Estimated by a model fitted to DFT

| formula | method | remark | work of separation [J/m²] |
|---|---|---|---|
| C2/m Ta2Te3(20-1) on P212121 BaSiO3(001) | ML-estimated r²SCAN+rVV10 | this method failed a lab check: work of separation | 0.34 |
| HfRu(110)/CoAl(110) | ML-estimated r²SCAN+rVV10 | - | 4.39 |
| CaS(100)/Bi₂OS₂(001) | ML-estimated r²SCAN+rVV10 | - | 0.82 |
| Pd₃Sn(111)/AlPO₄(0001) | ML-estimated r²SCAN+rVV10 | this method failed a lab check: work of separation | 1.17 |
| Pm-3m ZrIr3(111) on Fm-3m Al(111) | ML-estimated r²SCAN+rVV10 | - | 4.99 |
| Ba₂MgWO₆(111)/SrCO₃(001) | ML-estimated r²SCAN+rVV10 | - | 1.57 |
| NaMgF₃(101)/TlCl(100) | ML-estimated r²SCAN+rVV10 | - | 0.32 |
| Pnma SrNbO3(101) on Fd-3m LaPt2(100) | ML-estimated r²SCAN+rVV10 | - | 2.55 |
| ZrAl₃(001)/Ge(100) | ML-estimated r²SCAN+rVV10 | this method failed a lab check: work of separation | 2.72 |
| Mo₃Ge(100)/tetragonal ZrO₂(100) | ML-estimated r²SCAN+rVV10 | this method failed a lab check: work of separation | 1.75 |
| Ta₃AlC₂(0001)/YP(100) | ML-estimated r²SCAN+rVV10 | - | 2.72 |
| Pm-3m Cu3Au(111) on Immm CsS(010) | ML-estimated r²SCAN+rVV10 | this method failed a lab check: work of separation | 0.8 |
| Fm-3m Co(111) on Pnma Sn2S3(001) | ML-estimated r²SCAN+rVV10 | this method failed a lab check: work of separation | 1.67 |
| P4/mcc TaTe4(100) on P21/m Ta2Se3(10-1) | ML-estimated r²SCAN+rVV10 | - | 0.35 |
| ZnAl₂S₄(110)/SrF₂(110) | ML-estimated r²SCAN+rVV10 | - | 0.82 |
| ThCl₄(101)/MgO(100) | ML-estimated r²SCAN+rVV10 | - | 0.25 |
| Hf(101̄1)/SiS₂(010) | ML-estimated r²SCAN+rVV10 | this method failed a lab check: work of separation | 1.72 |
| ZrAl₃(001)/TiC(100) | ML-estimated r²SCAN+rVV10 | - | 2.24 |
| MoN(101̄0)/SrMg(110) | ML-estimated r²SCAN+rVV10 | - | 2.19 |
| NbAs₂(201̄)/HfS₂(0001) | ML-estimated r²SCAN+rVV10 | this method failed a lab check: work of separation | 0.38 |
| Cs(100)/hexagonal C(0001) | ML-estimated r²SCAN+rVV10 | - | 0.37 |
| P63/mmc Ru(10-11) on I4/mcm Ir3Si(101) | ML-estimated r²SCAN+rVV10 | - | 5.4 |
| bcc W(100)/RuIn₃(001) | ML-estimated r²SCAN+rVV10 | this method failed a lab check: work of separation | 3.77 |
| LaOCl(001)–Ce(001) interface | ML-estimated r²SCAN+rVV10 | this method failed a lab check: a work of adhesion's change between two substrates | 0.77 |
| Pnma SrNbO3(100) on Pm-3m SrZrO3(110) | ML-estimated r²SCAN+rVV10 | this method failed a lab check: work of separation | 2.93 |
| Fm-3m Li2S(110) on P63mc PbI2(0001) [4H polytype] | ML-estimated r²SCAN+rVV10 | - | 0.21 |
| R-3c Ni3C(01-12) on I41/a BaAu2O4(110) | ML-estimated r²SCAN+rVV10 | this method failed a lab check: work of separation | 3.03 |
| R-3m NaRhO2(10-14) on Fm-3m ScN(100) | ML-estimated r²SCAN+rVV10 | - | 3.03 |
| Pd₄Se(100)/ScAl₃N₄(010) [wurtzite (11-20)] | ML-estimated r²SCAN+rVV10 | this method failed a lab check: work of separation | 2.47 |
| CaCd₂As₂(0001)/TlBiS₂(101̄1) | ML-estimated r²SCAN+rVV10 | - | 0.49 |
| Ta₂B(101)/CaH₂(011) | ML-estimated r²SCAN+rVV10 | this method failed a lab check: work of separation | 2.22 |
| TbMg(111)/CaMgC₂O₆(101̄1) | ML-estimated r²SCAN+rVV10 | this method failed a lab check: work of separation | 0.98 |